crystal; theory; remark; result
junction between Si1−xGex (x = 0.40625) and Au (substrate: Si0.75Ge0.25(001)); ML-HSE06 with spin–orbit coupling; this method failed a lab check; conduction band offset ΔE_c (positive if lower in Si0.59375Ge0.40625) -0.04 eV
junction between AlAs1−xSbx (x = 0.6875) and MgSe1−xTex (x = 0.0625) (substrate: InP(001)); ML-HSE06 with spin–orbit coupling; this method failed a lab check; conduction band offset ΔE_c (positive if lower in AlAs0.3125Sb0.6875) -0.13 eV
AlAs0.5625Sb0.4375/In0.4375Al0.375Ga0.1875As on GaAs(001); ML-HSE06 with spin–orbit coupling; this method failed a lab check; conduction band offset ΔE_c (positive if lower in AlAs0.5625Sb0.4375) -0.06 eV
junction between InxGa1−xAs (x = 0.3125) and Ge (substrate: GaAs(001)); ML-HSE06 with spin–orbit coupling; this method failed a lab check; conduction band offset ΔE_c (positive if lower in In0.3125Ga0.6875As) 0.27 eV
junction between InxAl1−xSb (x = 0.125) and GaAs (substrate: GaAs(110)); ML-HSE06 with spin–orbit coupling; this method failed a lab check; conduction band offset ΔE_c (positive if lower in In0.125Al0.875Sb) 0.26 eV
Al0.1875Ga0.8125Sb/Zn0.3125Cd0.6875Se0.9375Te0.0625 on InAs(001); ML-HSE06 with spin–orbit coupling; this method failed a lab check; conduction band offset ΔE_c (positive if lower in Al0.1875Ga0.8125Sb) -0.71 eV
junction between AlP and CdS (substrate: AlP(001)); ML-HSE06 with spin–orbit coupling; this method failed a lab check; conduction band offset ΔE_c (positive if lower in AlP) -0.52 eV
junction between CdS1−xTex (x = 0.3125) and InxAl1−xP (x = 0.6875) (substrate: AlP(110)); ML-HSE06 with spin–orbit coupling; this method failed a lab check; conduction band offset ΔE_c (positive if lower in CdS0.6875Te0.3125) 0.69 eV
junction between InxGa1−xAs (x = 0.875) and GaAs1−xSbx (x = 0.8125) (substrate: InAs(001)); ML-HSE06 with spin–orbit coupling; this method failed a lab check; conduction band offset ΔE_c (positive if lower in In0.875Ga0.125As) 0.66 eV
junction between In0.6875Ga0.3125As0.75Sb0.25 and GaSb (substrate: InAs(001)); ML-HSE06 with spin–orbit coupling; this method failed a lab check; conduction band offset ΔE_c (positive if lower in In0.6875Ga0.3125As0.75Sb0.25) 0.80 eV
In0.25Ga0.75As0.25Sb0.75/In0.1875Al0.3125Ga0.5Sb on GaSb(001); ML-HSE06 with spin–orbit coupling; this method failed a lab check; conduction band offset ΔE_c (positive if lower in In0.25Ga0.75As0.25Sb0.75) 0.61 eV
InP/InAs0.0625P0.9375 on Al0.9375Ga0.0625Sb(001); ML-HSE06 with spin–orbit coupling; this method failed a lab check; conduction band offset ΔE_c (positive if lower in InP) -0.02 eV
junction between In0.4375Al0.5625As0.8125Sb0.1875 and InAs (substrate: GaSb(001)); ML-HSE06 with spin–orbit coupling; this method failed a lab check; conduction band offset ΔE_c (positive if lower in In0.4375Al0.5625As0.8125Sb0.1875) -0.71 eV
junction between In0.625Al0.375As0.3125P0.6875 and AlxGa1−xAs (x = 0.875) (substrate: GaAs(001)); ML-HSE06 with spin–orbit coupling; this method failed a lab check; conduction band offset ΔE_c (positive if lower in In0.625Al0.375As0.3125P0.6875) -0.03 eV
Al0.125Ga0.875As0.8125P0.1875/AlAs0.1875P0.8125 on GaP(001); ML-HSE06 with spin–orbit coupling; this method failed a lab check; conduction band offset ΔE_c (positive if lower in Al0.125Ga0.875As0.8125P0.1875) -0.56 eV
junction between InxAl1−xAs (x = 0.1875) and AlP (substrate: GaAs0.5P0.5(001)); ML-HSE06 with spin–orbit coupling; this method failed a lab check; conduction band offset ΔE_c (positive if lower in In0.1875Al0.8125As) -0.30 eV
junction between ZnS1−xTex (x = 0.375) and ZnS1−xSex (x = 0.875) (substrate: GaAs(001)); ML-HSE06 with spin–orbit coupling; this method failed a lab check; conduction band offset ΔE_c (positive if lower in ZnS0.625Te0.375) -0.15 eV
junction between In0.9375Al0.0625As0.1875P0.8125 and In0.1875Al0.125Ga0.6875Sb (substrate: InP(001)); ML-HSE06 with spin–orbit coupling; this method failed a lab check; conduction band offset ΔE_c (positive if lower in In0.9375Al0.0625As0.1875P0.8125) 0.49 eV
junction between Al0.25Ga0.75As0.6875P0.3125 and In0.3125Al0.4375Ga0.25As0.3125P0.6875 (substrate: GaAs(001)); ML-HSE06 with spin–orbit coupling; this method failed a lab check; conduction band offset ΔE_c (positive if lower in Al0.25Ga0.75As0.6875P0.3125) -0.09 eV
ZnTe/Hg0.125Cd0.875Te on CdS(001); ML-HSE06 with spin–orbit coupling; this method failed a lab check; conduction band offset ΔE_c (positive if lower in ZnTe) -0.96 eV
In0.25Ga0.75As0.0625P0.9375/Ge on Al0.1875Ga0.8125As(110); ML-HSE06 with spin–orbit coupling; this method failed a lab check; conduction band offset ΔE_c (positive if lower in In0.25Ga0.75As0.0625P0.9375) -0.25 eV
junction between Si1−xGex (x = 0.53125) and Si1−xGex (x = 0.1875) (substrate: Si0.5Ge0.5(001)); ML-HSE06 with spin–orbit coupling; this method failed a lab check; conduction band offset ΔE_c (positive if lower in Si0.46875Ge0.53125) -0.32 eV
junction between Zn0.625Mg0.375S0.125Se0.875 and In0.0625Al0.875Ga0.0625P (substrate: GaAs(001)); ML-HSE06 with spin–orbit coupling; this method failed a lab check; conduction band offset ΔE_c (positive if lower in Zn0.625Mg0.375S0.125Se0.875) -0.30 eV
junction between GaAs1−xSbx (x = 0.75) and ZnTe (substrate: Al0.5Ga0.5As(001)); ML-HSE06 with spin–orbit coupling; this method failed a lab check; conduction band offset ΔE_c (positive if lower in GaAs0.25Sb0.75) 0.38 eV
junction between AlAs1−xPx (x = 0.1875) and InP (substrate: InAs0.5625P0.4375(110)); ML-HSE06 with spin–orbit coupling; this method failed a lab check; conduction band offset ΔE_c (positive if lower in AlAs0.8125P0.1875) -0.35 eV
junction between ZnTe and In0.6875Ga0.3125As0.6875Sb0.3125 (substrate: InP(110)); ML-HSE06 with spin–orbit coupling; this method failed a lab check; conduction band offset ΔE_c (positive if lower in ZnTe) -1.26 eV
InAs0.9375Sb0.0625/Al0.0625Ga0.9375Sb on Al0.125Ga0.875Sb(001); ML-HSE06 with spin–orbit coupling; this method failed a lab check; conduction band offset ΔE_c (positive if lower in InAs0.9375Sb0.0625) 0.91 eV
junction between GaSb and InAs1−xPx (x = 0.5) (substrate: In0.9375Ga0.0625P(001)); ML-HSE06 with spin–orbit coupling; this method failed a lab check; conduction band offset ΔE_c (positive if lower in GaSb) -0.76 eV
junction between In0.875Al0.125As0.5625P0.4375 and In0.8125Ga0.1875As0.3125P0.6875 (substrate: InP(001)); ML-HSE06 with spin–orbit coupling; this method failed a lab check; conduction band offset ΔE_c (positive if lower in In0.875Al0.125As0.5625P0.4375) -0.02 eV
junction between AlxGa1−xSb (x = 0.9375) and GaAs1−xSbx (x = 0.625) (substrate: InP(001)); ML-HSE06 with spin–orbit coupling; this method failed a lab check; conduction band offset ΔE_c (positive if lower in Al0.9375Ga0.0625Sb) -0.29 eV
Zn0.8125Cd0.1875Te/Al0.625Ga0.375As0.5Sb0.5 on ZnTe(001); ML-HSE06 with spin–orbit coupling; this method failed a lab check; conduction band offset ΔE_c (positive if lower in Zn0.8125Cd0.1875Te) -0.24 eV
junction between AlAs0.5P0.3125Sb0.1875 and GaAs1−xPx (x = 0.0625) (substrate: In0.25Al0.75As(001)); ML-HSE06 with spin–orbit coupling; this method failed a lab check; conduction band offset ΔE_c (positive if lower in AlAs0.5P0.3125Sb0.1875) -0.10 eV